Q: What does ML-DFT-HSE06 give for Tl4TeSeBr12 (space group Pmma)?
A: The predicted energy band gap is 2.17 eV.

Task: estimate the ML-DFT-PBEsol result for the (02$\bar{2}$7) face of Ra$_{3}$Y$_{4}$O$_{9}$ (space group R3).
Answer: surface formation energy 1.00 J m-2